Values estimated by a neural network for real and hypothetical materials.

[ML-r2SCAN+rVV10 with HSE06 band edges] In₂Sr₃P₄ (Pnnm), Dy_Sr center, in the growth regime where the defect forms most readily (remark: further charges may be stable): formation energy in the +1 charge state with the Fermi level at the valence band maximum = -0.09 eV